Compound	Space group	System	Functional	Remark	Result
non-crystalline Li2O-doped ZnO (7 mol% Li2O)	-	-	ML-DFT-r2SCAN	a learned potential made the glass	ε(0) 11.6
cubic Ti2C(100) contact on cubic ZnSe(100)	-	-	ML-r2SCAN+rVV10 with HSE06 band edges	this method failed a lab check	φBn 0.86 eV
non-crystalline S40Te27As18In15	-	-	ML-r2SCAN with HSE06's shift	a learned potential made the glass; this method failed a lab check	predicted E_Tauc 1.01 eV
Si2ScSb2	Ibam	-	ML-DFT-HSE06	-	predicted VBM–CBM gap 0.00 eV
TiPd2Pt	P4/mmm	neutral Pd vacancy, Pd-rich	ML-DFT-r2SCAN	-	E_f 1.83 eV
Cs2U2ScS6	C2/m	-	ML-r2SCAN+rVV10	-	predicted VBM–CBM gap 0.00 eV
Sr7Ir8O24	Pm-3m	-	ML-DFT-r2SCAN	-	predicted VBM–CBM gap 0.00 eV
crystalline TaAlC2 on amorphous Al2O3	-	-	ML-DFT-r2SCAN	a learned potential made the glass; this method failed a lab check	effective workfunction Φ_eff 4.31 eV